Estimates for ideal, clean interfaces

crystal  method  remark  W_sep [J/m^2]
Pm-3n Nb3Pt(111) on Pmn21 Cu3PSe4(010)  ML-predicted r2SCAN+rVV10  this method failed a lab check: work of separation  3.66
film of cubic Ir(110) on trigonal BiPO4(10-10)  ML-predicted r2SCAN+rVV10  this method failed a lab check: work of separation  1.58
P63mc ZnS(0001)A [4H polytype] on Fd-3m Si(111)  ML-predicted r2SCAN+rVV10  -  1.62
film of P-Ti3AlC(111) on cubic ScAl3(111)  ML-predicted r2SCAN+rVV10  -  4.06
film of orthorhombic Y3Ge4(001) on B2 NdZn(100)  ML-predicted r2SCAN+rVV10  -  2.03
film of orthorhombic LaRh(001) on rhombohedral MgCN2(01-12)  ML-predicted r2SCAN+rVV10  this method failed a lab check: work of separation  0.81
film of hexagonal YSi2(10-10) on tetragonal WSi2(001)  ML-predicted r2SCAN+rVV10  -  2.28
Im-3m Na(100) on Pmmn CuTe(001)  ML-predicted r2SCAN+rVV10  -  0.96
film of SiO2(100) [P4_12_12] on B1 CdO(100)  ML-predicted r2SCAN+rVV10  -  2.09
film of rhombohedral RbSmS2(10-14) on cubic ErNiSb(110)  ML-predicted r2SCAN+rVV10  -  1.01
film of 3C-Ag(111) on rhombohedral NaHF2(11-20)  ML-predicted r2SCAN+rVV10  this method failed a lab check: work of separation  0.37
film of cubic ScAl3(110) on hexagonal Co(10-11)  ML-predicted r2SCAN+rVV10  -  3.53
Ta(110)–NbN(110) interface  ML-predicted r2SCAN+rVV10  this method has passed no lab check, and failed one on pairs that react  4.19
P63/mmc AuSn(0001) on I4/mmm In(101)  ML-predicted r2SCAN+rVV10  -  1.87
Pnnm Pd2B(110) on Fm-3m Mg2Si(110)  ML-predicted r2SCAN+rVV10  this method failed a lab check: work of separation  2.23
I-42d CuAlSe2(103) on I-42d AgGaS2(103)  ML-predicted r2SCAN+rVV10  -  1.73
Fm-3m Au(111) on P63/mcm Hf5Ge3(0001)  ML-predicted r2SCAN+rVV10  -  3.71
film of palmierite-type Ba3V2O8(0001) on polar orthorhombic ZrO2(210)  ML-predicted r2SCAN+rVV10  -  0.95
film of CuAu-I-type MnPt(001) on tetragonal Fe2B(101)  ML-predicted r2SCAN+rVV10  -  3.66
film of cubic HfN(100) on L12 TmIn3(110)  ML-predicted r2SCAN+rVV10  -  1.7
Fm-3m ErAs(100) on I4/mmm MoSi2(101)  ML-predicted r2SCAN+rVV10  -  1.79
film of tetragonal Ta2Ni(211) on orthorhombic FeSe2(001)  ML-predicted r2SCAN+rVV10  this method failed a lab check: work of separation  3.79
film of cubic Ca(110) on cubic Mg2Ge(110)  ML-predicted r2SCAN+rVV10  this method failed a lab check: work of separation  1.3
film of hexagonal Nb3Te4(10-10) on cubic PbF2(111)  ML-predicted r2SCAN+rVV10  this method failed a lab check: work of separation  0.84